Surrogate-model predictions

compound  space group  system  method  result
rutile tin(IV) oxide  P4₂/mnm  Sn_{O}–Cl_{O} pair  ML-HSE06  association energy (neutral defects, positive if bound) 0.54 eV
diamond cubic elemental silicon  -  Pd_{Si}–Ga_{Si} pair  ML-predicted HSE06  association energy (Ga_{Si}⁻ + Pd_{Si}⁺ → (Ga_{Si}–Pd_{Si})⁰, positive if bound) 0.8 eV
cubic yttrium sesquioxide  Ia3̄  Niᵢ–Na_{Y} pair  surrogate HSE06  association energy (EF at midgap, positive if bound) 1.17 eV
4H-carborundum  P6₃mc  Hᵢ–Ag_{Si} pair  ML-estimated HSE06  association energy (Ag_{Si}⁻ + Hᵢ⁻ → (Ag_{Si}–Hᵢ)²⁻, positive if bound) 2.08 eV
sapphire (aluminum(III) oxide)  -  Y_{Al}–I_{O} pair  ML-predicted HSE06  association energy (I_{O}²⁺ + Y_{Al}⁰ → (I_{O}–Y_{Al})²⁺, positive if bound) 0.73 eV
cubic diindium trioxide  -  Liᵢ–C_{In} pair  ML-HSE06  association energy (neutral defects, positive if bound) 0.54 eV
alpha-quartz silicon(IV) oxide  P3₂21  Re_{Si}–Ba_{Si} pair  ML-predicted HSE06  association energy (Ba_{Si}²⁻ + Re_{Si}⁺ → (Ba_{Si}–Re_{Si})⁻, positive if bound) 2.26 eV
hexagonal La2O3  P-3m1  Mo on La's site next to interstitial Mn  ML-predicted HSE06  association energy (neutral defects, positive if bound) 1.23 eV
tetragonal tin(II) oxide  -  Feᵢ–Hf_{Sn} pair  ML-HSE06  association energy (EF at midgap, positive if bound) 0.25 eV
wurtzite beryllium monoxide  P6₃mc  Cuᵢ–Mg_{Be} pair  ML-predicted HSE06  association energy (neutral defects, positive if bound) 0.71 eV
cubic MgO (magnesium monoxide)  Fm3̄m  V_{Mg}–La_{Mg} pair  estimated HSE06  association energy (La_{Mg}⁺ + V_{Mg}²⁻ → (La_{Mg}–V_{Mg})⁻, positive if bound) 1.21 eV
orthorhombic HfO₂ (hafnium(IV) oxide)  Pca2₁  Niᵢ–V_{Hf} pair  surrogate HSE06  association energy (V_{Hf}⁴⁻ + Niᵢ²⁺ → (V_{Hf}–Niᵢ)²⁻, positive if bound) 3.92 eV